Values estimated by a neural network for materials that may not exist.

Task: estimate the ML-r2SCAN+rVV10 result for Mg16Si66Te18 glass (remark: a learned potential made the glass).
Answer: mean coordination number 4.7

Q: What does ML-r2SCAN+rVV10 shifted to the HSE06 gap give for InH9C3 (P-1)?
A: The long-wavelength refractive index is 1.68.

Q: What does ML-DFT-r2SCAN give for the (210) surface of ordered Ba0.4Sr0.6O (P-1) (from the bulk band edges)?
A: The electron affinity (EA) is 0.47 eV.

Task: estimate the ML-DFT-r2SCAN result for LiPd6In2B (Fm-3m).
Answer: predicted SOC-corrected band gap 0.00 eV